Surrogate-model predictions for possibly hypothetical materials

compound & space group & method & compression modulus [GPa] \\
\hline
Rb6Gd3Y3Sn3PbO20 & P2/m & ML-r²SCAN+rVV10 & 98 \\
ordered Li₃Al₁.₅In₂Ga₀.₅F₁₂ & P1 & ML-r2SCAN & 35.0 \\
ZrCaAs & P4/nmm & ML-PBEsol & 72 \\
SnNi₂Tb₂ & P4/mbm & ML-r2SCAN & 93 \\
GaIrRuHf & I4̄m2 & ML-r2SCAN & 234 \\
Cu₆ErO₈Cl & Fm3̄m & ML-r²SCAN+U & 162 \\
Li7Ag2As3 & Cc & ML-r2SCAN & 44.8 \\
In₂MgCa₂ & C2/m & ML-r2SCAN & 36.1 \\
BiThO3 & C2/m & ML-r2SCAN & 96 \\
Ga₃TiHf₂ & P3̄m1 & ML-r2SCAN & 123 \\
AuNiAs₂ & P3̄m1 & ML-r2SCAN & 116 \\
Ga₂Zr₂Mg & P4/mbm & ML-r2SCAN & 106 \\